These calculated values have been blurred a little, so none is exact

When the N(i)–N(i) center in baddeleyite-type hafnium(IV) oxide is calculated with approximate HSE (remark: N_i–N_i(-6) can rearrange into a lower defect; N_i–N_i(-6) is lower with its parts further apart; the host may rearrange around N_i–N_i(-6); N_i–N_i(-6) may not be converged; N_i(-3) can rearrange into a lower defect; the host may rearrange around N_i(-3); N_i can rearrange into a lower defect), the binding energy (positive if they attract) (Fermi level at the conduction band's bottom) is -1.67 eV.

When Mg on Hf's site next to W on Hf's site in HfZrO4 (space group Pc) (an ordered alloy) is calculated with approximate HSE, the binding energy (positive if they attract) (Mg_Hf(-2) + W_Hf(+2) → Mg_Hf–W_Hf(0)) is 0.81 eV.

We ran approximate HSE on the Cl(C)–V(C) center in 4H-carborundum (remark: Cl_C–v_C(+1) has rearranged away from the named sites) and found that its transition level above valence band (+2/+1) is 1.04 eV.